At the ML-r2SCAN level, Al2Ru4MnHg (P4/mmm) shows an estimated band gap of 0.0 eV.

According to ML-r2SCAN, NbMn3Zr2 (C2/m) has an ω_p of 2.0 eV.

At the ML-r2SCAN level, the (301) facet of ThCdO3 (Pnma) shows a specific surface energy of 1.1 J/m^2.

At the ML-vdW-DF-cx level, Ru2Nb4C2O (P4/nmm) shows an enthalpy of formation of -0.8 eV/atom.

According to ML-r2SCAN+rVV10 with HSE06 band edges, the tetragonal BiOI(001)/cubic BaTe(100) heterointerface has a hole barrier from BiOI into BaTe of -2.1 eV.

According to ML-r2SCAN, GaPt6Hf (P4/mmm) has a bulk elastic modulus of 242 GPa.

At the ML-r2SCAN+rVV10 level, the (114) surface of Na2Be3Se4 (P-4m2) shows an E_vac − E_VBM of 5.2 eV.

According to ML-r2SCAN, the (0001) surface of Ti2In2C (R-3m) has a work function of 4.1 eV.

At the ML-HSE06 level, interstitial Li in Li2WO4 (C2/c) (remark: further charges may be stable) shows a trap level E_t − E_v (+1/0) of 4.3 eV.

At the ML-r2SCAN level, the (11-1) facet of ScY2CaAs4 (P2/m) shows a work function of 4.5 eV.

According to ML-r2SCAN+rVV10 with HSE06 band edges, the 1:2 ordered perovskite Ba3MgNb2O9(0001)/cubic Ge(111) heterointerface has a hole barrier from Ba3MgNb2O9 into Ge of -2.8 eV.

According to ML-r2SCAN+rVV10, InW2Te6 (P-31m) has a bulk elastic modulus of 40 GPa.

According to ML-r2SCAN, the (151) facet of HfTiGe (Cmcm) has a work function of 3.8 eV.

According to ML-r2SCAN+rVV10, Sn3GeSb16Se28 (P-1) has a conduction-band effective mass of 0.4 m0.

According to ML-r2SCAN, amorphous SiO2/HfO2 with an oxide layer of 50% Na and 50% Ho, at 10.9×10¹⁴ cations/cm² (remark: a learned potential made the glass; this method failed a lab check; the HfO2 is largely crystalline) has a Vth change of -1.06 V.

At the ML-PBEsol level, the (11-20) surface of TbSn3Bi5 (R3m) shows a work function of 4.1 eV.

At the ML-HSE06 level, KLiZnGeP4 (I-4) shows an electronic dielectric constant of 7.5.

According to an ML model of a dielectric-dependent hybrid+SOC, AgTaO3/Sr0.5Pb0.5TiO3 on LSAT(001) (remark: this method failed a lab check) has an electron barrier from AgTaO3 into Sr0.5Pb0.5TiO3 of -0.2 eV.

At the ML-r2SCAN+rVV10 level, niobium hafnium aluminum scandium oxide glass (Nb0.35Hf0.33Al0.24Sc0.08O2.015) (remark: a learned potential made the glass) shows an E of 118 GPa.

At the ML model of the study of a defect (r2SCAN, against HSE06's band edges) level, a substitutional F impurity at the S site in Nd3Pr9S12N4 (Pc) (remark: further charges may be stable) shows a mid-gap defect formation energy in the most favourable chemical-potential limit of -0.5 eV.

According to ML-r2SCAN+rVV10, Ga22Al2As49 (P4/mmm) has an enthalpy of formation of -0.2 eV/atom.

At the ML-r2SCAN+rVV10 level, the interface between Ag(001) and Mo-terminated A15-type Mo3Si(001) (remark: this method failed a lab check) shows a work of separation W_sep of 2.5 J/m^2.

At the ML-HSE06 level, W2TiCoS6 (P6_3) shows an estimated band gap of 0.3 eV.

At the ML-r2SCAN+rVV10 level, tetragonal Fe2B(101) with a cubic ZnGa2O4(100) overlayer (remark: this method failed a lab check) shows a work of separation W_sep of 2.7 J/m^2.

According to ML-HSE06+SOC, Ga0.9375Al0.0625As/AlAs on a (001) GaP substrate (remark: this method failed a lab check) has a hole barrier from Al0.0625Ga0.9375As into AlAs of 0.6 eV.

At the ML-r2SCAN+rVV10 with HSE06 band edges level, monolayer MoSSe (Se side down) on ZrSiS (remark: this method failed a lab check) shows an n-type Schottky barrier of 1.2 eV.

According to ML-r2SCAN, non-crystalline Fe-B-Co (16 at.% B and 12 at.% Co, balance Fe) (remark: a learned potential made the glass) has a dens. of 7.6 g/cm^3.

At the ML-r2SCAN level, K2Mg3Te4 (Pm) shows a modulus of elasticity in shear of 10 GPa.

At the ML-HSEsol level, Ga32Sb16AsP15 (I-4) shows an enthalpy of formation of -0.3 eV/atom.

According to ML-r2SCAN+rVV10 with HSE06 band edges, Fm-3m NaBr(100) on Pna21 BeSiN2(010) has a hole barrier from NaBr into BeSiN2 of -0.6 eV.

At the ML-r2SCAN level, InPt2Pd6 (P4_2/mnm) shows an ω_p of 4.4 eV.

At the ML-r2SCAN level, a largely disordered BeZr/a-Al2O3 gate stack (remark: a learned potential made the glass) shows a work of separation with slabs frozen at the interface geometry of 3.9 J/m^2.